Values estimated by a neural network for materials that may not exist:

amorphous Ge17As7Se76 by an ML model of a learned potential → density 4.00 g/cm³
a-Al0.38Ti0.39Si0.23Ox by an ML model of a learned potential → density 3.19 g/cm³
a-Ge–Te–Se (33 at.% Ge, 21 at.% Te and 46 at.% Se) by an ML model of a learned potential → density 4.47 g/cm³
a-Ge–As–Sb–Te (38 at.% Ge, 25 at.% As, 4 at.% Sb and 33 at.% Te) by an ML model of a learned potential → density 5.25 g/cm³